formula & symmetry & functional & second-order elastic constant C$_{11}$ [GPa] \\
\hline
PrPd6S8 & Fm-3m & ML-DFT (r2SCAN) & 132 \\
Y$_{5}$RhAu$_{4}$ & P4/mmm, #123 & ML-DFT (r2SCAN) & 139 \\
Zr5Ni3O & P63/mcm & ML-DFT (r2SCAN) & 237 \\
K2MgZnP2 & Ibam & ML-r2SCAN+rVV10 & 67 \\
Mg16Mn4Nb9W3O48 & P4/mmm & ML-DFT (r2SCAN) & 281 \\
Y$_{5}$Zr$_{2}$Cr$_{4}$GaAg$_{4}$ & Imm2, #44 & ML-DFT (r2SCAN) & 116 \\
Sn$_{4}$Te$_{3}$ & R$\bar{3}$m, #166 & ML-r2SCAN+rVV10 & 73 \\
Sc8Ti7FeC12 & C2/m & ML-DFT (r2SCAN) & 312 \\
Y16Zn4PN & P1 & ML-DFT (r2SCAN) & 90 \\
LaC$_{8}$ & Fddd, #70 & ML-DFT (r2SCAN) & 533 \\
HoYSb$_{2}$ & R$\bar{3}$m, #166 & ML-r2SCAN+rVV10 & 120 \\
Cu3InTe2S2 & Cmm2 & ML-DFT (r2SCAN) & 89 \\